Li2Sc3GaNiS8 (I-4)
functional: ML-DFT (r2SCAN)
Debye characteristic temperature from the first moment of the phonon spectrum: 447 K